Output of a DFT surrogate for known or invented materials.

Within ML-DFT (r2SCAN), HfO6SrW (P-31c, trigonal) is found to have an ε∞ of 3.88.
Within ML-DFT (r2SCAN), the (001) surface of Ca2CoSi3Ge3Rh (Cm) is found to have a surface energy per unit area of 0.97 J m-2.
PrTeF (P4/nmm) was studied in ML-DFT (r2SCAN) (remark: without LO-TO splitting), where its maximum zone-center phonon frequency (no LO-TO splitting) equals 275 cm^-1.
C_N in C14H8AgN5 (C2/c, monoclinic) was studied in ML-r2SCAN with HSE06 band edges (remark: further charges may be stable), where its ε(0/-1) − Ev equals 1.58 eV.
Within ML-DFT (r2SCAN), CdS3Sr2 (Cmc21, orthorhombic) is found to have a r2SCAN electronic dielectric constant of 4.36.
Within ML-r2SCAN+rVV10 with HSE06 band edges, the tetragonal AlGaAs2(100) [zincblende (110)]/SiO2(001) (P41212) interface is found to have a band offset VBM(AlGaAs2) − VBM(SiO2) of 3.64 eV.
the cubic Y3Al5O12(110)/cubic BaSnO3(110) interface was studied in ML-r2SCAN+rVV10 with HSE06 band edges, where its band offset VBM(Y3Al5O12) − VBM(BaSnO3) equals -0.06 eV.
a film of a-Y0.8Ta0.2O1.7 on InP was studied in ML-r2SCAN with hybrid band edges, after melting in r2SCAN (remark: this method failed a lab check), where its conduction band offset (Y0.8Ta0.2O1.7 relative to InP) equals 2.46 eV.
Within ML-DFT (r2SCAN), Mg3Pd7As4 (C2/m) is found to have a Drude plasma energy ħΩ_p of 3.24 eV.
Within ML-r2SCAN with HSE06's shift, amorphous Si36Nb64 (remark: a learned potential made the glass; this method failed a lab check) is found to have a predicted optical band gap (Tauc) of 2.98 eV.
Co4LaP4Y (P4/mmm, tetragonal) was studied in ML-DFT (r2SCAN), where its predicted band-gap energy equals 0.00 eV.
Within ML-HSE06 + SOC, the In0.25Al0.75As0.4375P0.5625/In0.25Ga0.75As heterojunction grown on InP(001) (remark: this method failed a lab check) is found to have a band offset VBM(In0.25Al0.75As0.4375P0.5625) − VBM(In0.25Ga0.75As) of -0.53 eV.
Within ML-r2SCAN with hybrid band edges, a film of a-Ca0.9Sc0.1O1.05 on 1L MoTe2 (remark: a learned potential made the glass; this method failed a lab check) is found to have a conduction band offset (Ca0.9Sc0.1O1.05 relative to MoTe2) of 2.68 eV.
Within ML-DFT (r2SCAN), the (100) surface of CoNi5GeTe2 (I4mm) is found to have an electron work function of 4.55 eV.
Li on Mg's site in MgHf2O5 (Cmcm) was studied in ML-r2SCAN with HSE06 band edges (remark: further charges may be stable), where its ε(0/-1) − Ev equals 1.44 eV.
Within ML-r2SCAN with HSE06 band edges, H_i in Ca2CdO3 (Pnma, orthorhombic) (at the allowed chemical potentials that minimize its formation energy) (remark: further charges may be stable) is found to have an energy of defect formation with the Fermi level at the gap centre of 0.51 eV.